# Estimates from a network trained on simulations for known or invented materials (not first-principles results)

When the bismuth (01-12)/1L antimony telluride contact is calculated with ML-r²SCAN+rVV10, the work per unit area to rigidly separate the interface is 0.36 J m-2.
We ran ML-r²SCAN with HSE06 band edges on Hf2Cu deposited on silicon (110), with segregated Sc (remark: this method failed a lab check) and found that its Schottky barrier Φn is 0.29 eV.
When antisite Si on the Zn sublattice in zinc metasilicate (ZnSiO3) [#15] is calculated with ML-r²SCAN with HSE06 band edges (remark: further charges may be stable), the charge-state transition level (0/1+) referenced to the VBM is 4.67 eV.
When an In0.5Al0.5As0.75Sb0.25/In0.8125Al0.0625Ga0.125As heterostructure on InP(110) is calculated with ML-HSE06 + spin-orbit coupling (remark: this method failed a lab check), the VBM of In0.5Al0.5As0.75Sb0.25 relative to In0.8125Al0.0625Ga0.125As is 0.03 eV.
When Ir2P on AlGaN2(10-10) is calculated with ML-r²SCAN with HSE06 band edges (remark: this method failed a lab check), the Schottky barrier Φn is 1.48 eV.
We ran ML-r²SCAN+D3 on non-crystalline Sb0.56Ge0.44 (remark: a learned potential made the glass) and found that its per-atom formation energy is -0.01 eV/atom.
When a SrTi3(BO3)4(001) slab [#5] (from the bulk band edges) is calculated with ML-HSE06 hybrid DFT, the ionization potential is 3.75 eV.
When NaPb2ReO6 [#205] is calculated with ML-r2SCAN meta-GGA, the shear modulus is 21.1 GPa.